Properties predicted by machine learning for real and hypothetical materials (not calculations):

ML-DFT (r2SCAN) run on Pt5Y4La in P4/mmm, No. 123 finished: R(650 nm) = 51.7 %
ML-DFT (r2SCAN) run on Ta3P3IrRu5 in R-3m, No. 166 finished: R(650 nm) = 54.6 %
ML-DFT (r2SCAN) run on Ti2Ta6Hf9SiSb9 in R3m, No. 160 finished: R(650 nm) = 51.8 %
ML-DFT (r2SCAN) run on Sr2W2Sn in C2/c finished: R(650 nm) = 45.6 %
ML-DFT (r2SCAN) run on Ga4CuPt3Ca2 in P-4m2, No. 115 finished: R(650 nm) = 71.0 %
ML-DFT (r2SCAN) run on Pd4SrBa2Sb3 in P-4m2, No. 115 finished: R(650 nm) = 43.0 %
ML-DFT (r2SCAN) run on Fe2Ga9Zn3Ca3Sr6Ba4 in Pmm2, No. 25 finished: R(650 nm) = 52.9 %
ML-DFT (r2SCAN) run on Au2Fe4Si7 in C2/m, No. 12 finished: R(650 nm) = 46.8 %
ML-DFT (r2SCAN) run on Sn2RhTa in P4/mmm, No. 123 finished: R(650 nm) = 54.9 %
ML-DFT (r2SCAN) run on Co3Ga4Ta2ErSi2 in P3m1, No. 156 finished: R(650 nm) = 50.4 %
ML-DFT (r2SCAN) run on ScHf2Ag in Pmma finished: R(650 nm) = 55.3 %
ML-DFT (r2SCAN) run on SrIn3Ni6Au6 in P4/mmm finished: R(650 nm) = 60.4 %
ML-r2SCAN+rVV10 run on BiSnPdCa in Pmmm, No. 47 finished: R(650 nm) = 66.2 %
ML-DFT (r2SCAN) run on SnAl2Au8 in R3m, No. 160 finished: R(650 nm) = 73.9 %
ML-r2SCAN+rVV10 run on Rb2Sc6Te9 in P63/mcm finished: R(650 nm) = 26.1 %
ML-DFT (r2SCAN) run on Pt2Ni2Fe in C2/m, No. 12 finished: R(650 nm) = 66.6 %